Estimated by a model fitted to DFT

Compound	Space group	Case	Theory	Remark	Result
3C-SiC	-	vacancy-assisted diffusion of substitutional F on Si sites, 1- charge state	ML-predicted HSE	-	migration barrier 5.33 eV
monoclinic HfO2	-	complex of an As substitutional on Hf and interstitial Fe	estimated HSE	-	binding energy of the complex (energy released on pairing) for As_Hf^-2 + Fe_i^0 -> (As_Hf–Fe_i)^-2 1.29 eV
low quartz (SiO2)	-	complex of a P substitutional on Si and a Zn substitutional on Si	ML-predicted HSE	shallow levels aren't counted	(−1/−3) level relative to the valence band maximum 7.52 eV
monoclinic ZrO2	-	complex of a W substitutional on Zr and interstitial Fe	ML-predicted HSE	shallow levels aren't counted	(−1/−2) level relative to the valence band maximum 4.89 eV
MgO	-	vacancy-assisted diffusion of substitutional Y on Mg sites, 1- charge state	surrogate HSE	-	migration barrier 2.77 eV
Ge	-	vacancy-assisted diffusion of substitutional Te on Ge sites, neutral charge state	ML-estimated HSE	-	migration barrier 1.26 eV
theta-Al2O3	-	complex of an Ag substitutional on Al and an Y substitutional on Al	estimated HSE	shallow levels aren't counted	(−1/−2) level relative to the valence band maximum 2.37 eV
AlN	-	complex of an Ag substitutional on Al and a Hf substitutional on Al	surrogate HSE	-	binding energy of the complex (energy released on pairing) for neutral defects 4.5 eV
beta-Si3N4	-	complex of a C substitutional on Si and a Li substitutional on Si	ML-predicted HSE	shallow levels aren't counted	(−2/−3) level relative to the valence band maximum 2.76 eV
GaN	-	complex of a Hf substitutional on Ga and a Li substitutional on Ga	surrogate HSE	-	binding energy of the complex (energy released on pairing) for Fermi level at the valence band maximum 0.24 eV
ZnO	-	diffusion of interstitial B, 1+ charge state	surrogate HSE	-	migration barrier 1.13 eV
bixbyite In2O3	-	diffusion of interstitial H, 1+ charge state	ML-r²SCAN	-	migration barrier 0.93 eV
Si2N2O	Cmc2_1	complex of a Sc substitutional on Si and a Si vacancy defect	ML-HSE	-	binding energy of the complex (energy released on pairing) for Sc_Si^-1 + Vac_Si^-1 -> (Sc_Si–Vac_Si)^-2 0.65 eV
h-BN	-	complex of a Zr substitutional on B and a N vacancy defect	surrogate HSE	shallow levels aren't counted	(0/−1) level relative to the valence band maximum 4.4 eV
quartz-type GeO2	-	complex of a P substitutional on Ge and interstitial Na	surrogate HSE	-	binding energy of the complex (energy released on pairing) for P_Ge^+1 + Na_i^+1 -> (P_Ge–Na_i)^+2 -0.71 eV